Surrogate-model predictions

hexagonal NbN(10-11)/cubic SrTiO<sub>3</sub>(110) by ML-r2SCAN+rVV10 (remark: this method failed a lab check: work of separation) -> work of separation W<sub>sep</sub> 2.6 J/m2